Values estimated by a neural network for materials that may not exist (not simulated directly)

formula, symmetry, case, theory, remark, result
amorphous Hf43Y36Al21 oxide, -, -, ML-DFT (r2SCAN), a learned potential made the glass, static k value 17.2
AgBi₃Te₅ (0001) surface, "P3m1, No. 156", -, ML-r²SCAN+rVV10, -, ionization energy 5.25 eV
CaNa₄Sb₂, "R3̄m, No. 166", -, ML-hybrid DFT (HSE06), -, predicted Eg 1.32 eV
amorphous Ni52Zr16Ti21Y11, -, -, ML-DFT (r2SCAN), a learned potential made the glass, formation energy -0.27 eV atom⁻¹
Hg₀.₄₃₇₅Mg₀.₅₆₂₅S/InP (substrate: GaAs(001)), -, -, ML-HSE06 + SOC, this method failed a lab check, valence band lineup (first layer measured from the second layer) -1.06 eV
AlGeO, "R3̄m, No. 166", "neutral Va_{O} center, O-rich", ML-r²SCAN+rVV10, -, E_f 5.98 eV
AgDy₃GaNi₂S₈, "P1̄, No. 2", -, ML-hybrid DFT (HSE06), 4f levels left out, predicted Eg 1.40 eV
O₇PRh₂V, "Pmc2₁, No. 26", -, ML-hybrid DFT (HSE06), -, ε∞ 6.23
AgGaSnO2, R3, -, ML-r²SCAN+rVV10, -, predicted Eg 0.00 eV
C₆FeHo₂N₆Sn, "Fm3̄m, No. 225", -, ML-DFT (r2SCAN), -, effective hole mass 2.12 mₑ
Fe₄Ir (110) surface, "I4/m, No. 87", -, ML-DFT (r2SCAN), -, surface energy per unit area 2.68 J/m2
amorphous silicon magnesium oxynitride (Si₀.₇₃Mg₀.₂₇O₁.₅₅₄N₀.₁₁₇), -, -, ML-DFT (r2SCAN), a learned potential made the glass, predicted band gap (tail states included) 3.91 eV
GaSTl, "P4/nmm, No. 129", "neutral Va_{Tl} center, Tl-rich", ML-DFT (r2SCAN), -, E_f 0.57 eV
BaHg₁₂Ir₄ (321) surface, "Im3̄, No. 204", -, ML-DFT (r2SCAN), -, surface energy per unit area 0.72 J/m2
B₅ScTlZr₂ (0001) surface, "R3̄m, No. 166", -, ML-DFT (r2SCAN), -, work function φ 4.35 eV
Al₂CoO₄, "Fd3̄m, No. 227", "pair of Co_Al and Al_Co antisite defects, charge: 0", ML-r²SCAN+U, -, ΔE for site exchange of a nearby atom pair 1.09 eV